Estimates from a network trained on simulations (not simulated directly):

When trigonal calcium metavanadate (CaV2O6) in #147 is calculated with ML-HSE06 with spin-orbit coupling where it matters, over all directions, the average electron effective mass is 5.2 m₀.